Rough figures, taken from calculations and perturbed at random

We ran approximate HSE06 on P in interstitial configuration carrying total charge -1 in La2O3 [P-3m1] (hexagonal) and found that its rate-limiting migration barrier (within the (0 0 1) plane) is 1.3 eV.
When Cu_int [+2] in Sc2O3 [Ia-3] (bixbyite, unpaired electrons: 1) is calculated with approximate HSE06, the diffusion barrier (in all three dimensions) is 1 eV.